Estimated by a model fitted to DFT

1. In (110) (I4/mmm)/Cu2ZnSnS4 (001) (I-4): ML-r2SCAN+rVV10 (remark: this method failed a lab check: work of separation) work of separation 1.52 J m⁻²
2. GeO2 (10-10) (P3_121)/Ge2Sb2Te5 (0001) (P-3m1): ML-r2SCAN+rVV10 work of separation 0.74 J m⁻²
3. LuRh2 (100) (Fd-3m)/ScGe (111) (Cmcm): ML-r2SCAN+rVV10 work of separation 3.19 J m⁻²
4. VB (010) (Cmcm)/SrNiF6 (10-10) (R-3m): ML-r2SCAN+rVV10 (remark: this method failed a lab check: work of separation) work of separation 3.22 J m⁻²
5. Al (001) coating on Pd-terminated delafossite-structured PdCoO2 (0001): ML-r2SCAN+rVV10 (remark: this method has passed no lab check, and failed one on pairs that react) work of separation 5.42 J m⁻²
6. Pnma CoB(001) on Pnnm CaCl2(100): ML-r2SCAN+rVV10 (remark: this method failed a lab check: work of separation) work of separation 0.59 J m⁻²
7. MoO2 (001) (P4_2/mnm)/SiO2 (001) (I-42d): ML-r2SCAN+rVV10 (remark: this method failed a lab check: work of separation) work of separation 3.45 J m⁻²
8. SrMg (110) (Pm-3m)/Ru2B3 (10-10) (P6_3/mmc): ML-r2SCAN+rVV10 work of separation 2.62 J m⁻²
9. Co2Si (001) (Pnma)/NbP (001) (I4_1md): ML-r2SCAN+rVV10 work of separation 4.14 J m⁻²
10. ZrH2 (101) (I4/mmm)/FeRh (100) (Pm-3m): ML-r2SCAN+rVV10 work of separation 3.04 J m⁻²
11. TaP (101) (I4_1md)/TaB (010) (Cmcm): ML-r2SCAN+rVV10 work of separation 4.41 J m⁻²
12. Rh (111) coating on rock salt-structured ZrC (001): ML-r2SCAN+rVV10 (remark: this method has passed no lab check, and failed one on pairs that react) work of separation 3.66 J m⁻²